Approximate values: calculated results with some random noise added.

The approximate r²SCAN+rVV10 work of separation for Pm-3m HoMg(110) on P6/mmm MgB2(10-11) is about 2.45 J/m².
This section concerns the ZnSnSb2(110)/MgF2(100) interface, whose work of separation in approximate r²SCAN+rVV10 is 0.29 J/m².
Checked the approximate r²SCAN+rVV10 work of separation for the NaYS2(0001)/In4Sn3O12(001) interface and got about 1.19 J/m².
For the Cu2CdSnS4(001)/LaN(100) interface, the work of separation expected from approximate r²SCAN+rVV10 is 1.09 J/m².
As for I-42d MgGeP2(100) on R-3m CaCN2(01-12), the work of separation with approximate r²SCAN+rVV10 comes out at about 0.54 J/m².
The approximate r²SCAN+rVV10 data give the work of separation for P6422 TaSi2(0001) on R-3 ZnSnF6(01-12) (remark: this method failed a lab check: work of separation) as 1.1 J/m².
For Os(0001) on NiGe(111) (MnP structure), the approximate r²SCAN+rVV10 work of separation is 3.45 J/m².
For the Co2MnGe(110)/TiH2(101) interface, approximate r²SCAN+rVV10 gives the work of separation as 2.1 J/m².
